Surrogate-model predictions

1. wurtzite GaN, Cd_Ga–Lu_Ga: ML-estimated HSE06 hybrid DFT pair binding energy for (Cd_Ga-Lu_Ga)′ formed from Cd_Ga′ + Lu_Ga^{×} (isolated defects minus complex) 0.02 eV
2. zincblende GaP, Al_Ga–Br_P: ML-predicted HSE06 hybrid DFT pair binding energy for neutral defects (isolated defects minus complex) 0.24 eV